Surrogate-model predictions

Ag4 Fe1 O8 Sc3 [#166]
functional: ML-r2SCAN+U
density-of-states mass m_d* for holes: 4.2 m₀

potassium zinc fluoride [#221]
functional: ML-r2SCAN+U
density-of-states mass m_d* for holes: 6.5 m₀

Bi1 Br8 Ca4 Cs2 I1 Zn1 [#15]
functional: ML-r2SCAN+rVV10
density-of-states mass m_d* for holes: 2.72 m₀

palladium(II) hexafluoroantimonate [#2]
functional: ML-r2SCAN+rVV10
density-of-states mass m_d* for holes: 18.7 m₀